Machine-learning estimates, not calculations

[ML-predicted r2SCAN+rVV10] Pm-3m NiAl(110) on Cmc21 SrBi2Ta2O9(100) (remark: this method failed a lab check: work of separation): ideal work of separation (W_sep) = 1.86 J/m2
[ML-predicted r2SCAN+rVV10] P63/mmc ScTe(10-13) on R-3m RbTmS2(0001) (remark: this method failed a lab check: work of separation): ideal work of separation (W_sep) = 0.43 J/m2
[ML-predicted r2SCAN+rVV10] hexagonal Zr (0001)/cubic AlP (100) junction (remark: this method failed a lab check: work of separation): ideal work of separation (W_sep) = 2.97 J/m2
[ML-predicted r2SCAN+rVV10] Fddd TiGe2(111) on Pnma SrCO3(001) (remark: this method failed a lab check: work of separation): ideal work of separation (W_sep) = 0.36 J/m2
[ML-predicted r2SCAN+rVV10] monoclinic BiVO4 (11-1)/hexagonal WSe2 (0001) junction: ideal work of separation (W_sep) = 0.32 J/m2
[ML-predicted r2SCAN+rVV10] cubic V3Sn (100)/tetragonal AgTaF6 (001) junction (remark: this method failed a lab check: work of separation): ideal work of separation (W_sep) = 1.76 J/m2
[ML-predicted r2SCAN+rVV10] orthorhombic CrB (111)/rhombohedral RbHoS2 (10-11) junction (remark: this method failed a lab check: work of separation): ideal work of separation (W_sep) = 0.87 J/m2
[ML-predicted r2SCAN+rVV10] orthorhombic NiB (010)/cubic ZnS (110) junction (remark: this method failed a lab check: work of separation): ideal work of separation (W_sep) = 0.94 J/m2
[ML-predicted r2SCAN+rVV10] Fm-3m LiCl(100) on Pnma SrHfO3(010): ideal work of separation (W_sep) = 0.74 J/m2
[ML-predicted r2SCAN+rVV10] Pt (001) on CoO-ended PtCoO2 (01−11) (remark: this method has passed no lab check, and failed one on pairs that react): separation work = 2.87 J/m2
[ML-predicted r2SCAN+rVV10] cubic MgAg (110)/hexagonal Ru7B3 (11-20) junction: ideal work of separation (W_sep) = 3.29 J/m2
[ML-predicted r2SCAN+rVV10] orthorhombic Fe3C (110)/cubic Ir3Ge7 (100) junction: ideal work of separation (W_sep) = 3.17 J/m2
[ML-predicted r2SCAN+rVV10] Pnma Cr3C2(101) on Fm-3m SrS(100) (remark: this method failed a lab check: work of separation): ideal work of separation (W_sep) = 1.67 J/m2
[ML-predicted r2SCAN+rVV10] orthorhombic TaB (010)/rhombohedral Sr2NBr (0001) junction (remark: this method failed a lab check: work of separation): ideal work of separation (W_sep) = 0.91 J/m2
[ML-predicted r2SCAN+rVV10] W (111) [Im-3m]/cubic V (100) junction: ideal work of separation (W_sep) = 5.38 J/m2
[ML-predicted r2SCAN+rVV10] trigonal Ta2N (0001)/cubic LaCd (111) junction: ideal work of separation (W_sep) = 2.81 J/m2
[ML-predicted r2SCAN+rVV10] cubic TiRu (110)/rhombohedral Cs2O (0001) junction (remark: this method failed a lab check: work of separation): ideal work of separation (W_sep) = 0.65 J/m2
[ML-predicted r2SCAN+rVV10] cubic MgAl2O4 (110)/orthorhombic BaTiO3 (010) junction: ideal work of separation (W_sep) = 2.66 J/m2
[ML-predicted r2SCAN+rVV10] tetragonal CuAl2 (211)/cubic GdSb (100) junction: ideal work of separation (W_sep) = 1.58 J/m2
[ML-predicted r2SCAN+rVV10] orthorhombic LaRh (010)/rhombohedral Ba3P2O8 (0001) junction (remark: this method failed a lab check: work of separation): ideal work of separation (W_sep) = 0.58 J/m2
[ML-predicted r2SCAN+rVV10] hexagonal Cd (10-11)/HfO2 (110) [Pca21] junction (remark: this method failed a lab check: work of separation): ideal work of separation (W_sep) = 0.84 J/m2
[ML-predicted r2SCAN+rVV10] tetragonal NbRu (111)/hexagonal Pt2Ge (10-11) junction: ideal work of separation (W_sep) = 4.29 J/m2
[ML-predicted r2SCAN+rVV10] P-6m2 ZrTe(10-11) on Fm-3m TiC(100): ideal work of separation (W_sep) = 1.99 J/m2
[ML-predicted r2SCAN+rVV10] Pm-3m RuAl(110) on I4/mcm CuAl2(211): ideal work of separation (W_sep) = 4.12 J/m2
[ML-predicted r2SCAN+rVV10] cubic BaS (100)/cubic Na3OCl (100) junction: ideal work of separation (W_sep) = 1.21 J/m2
[ML-predicted r2SCAN+rVV10] TaN (10-11) [P-6m2]/orthorhombic WP2 (010) junction: ideal work of separation (W_sep) = 2.94 J/m2
[ML-predicted r2SCAN+rVV10] P4mm PbTiO3(100) on I-4 ZnIn2Se4(001): ideal work of separation (W_sep) = 1.11 J/m2
[ML-predicted r2SCAN+rVV10] hexagonal SrPd5 (0001)/trigonal Ti3O (0001) junction: ideal work of separation (W_sep) = 5.83 J/m2
[ML-predicted r2SCAN+rVV10] orthorhombic W2C (010)/orthorhombic V6Si5 (010) junction: ideal work of separation (W_sep) = 4.77 J/m2
[ML-predicted r2SCAN+rVV10] cubic TbAs (100)/orthorhombic Nb2B3 (010) junction: ideal work of separation (W_sep) = 2.35 J/m2
[ML-predicted r2SCAN+rVV10] cubic SrMg (100)/cubic CdS (100) junction (remark: this method failed a lab check: work of separation): ideal work of separation (W_sep) = 2.5 J/m2
[ML-predicted r2SCAN+rVV10] P63/m Nb3S4(10-10) on Pa-3 PdSb2(100): ideal work of separation (W_sep) = 1.32 J/m2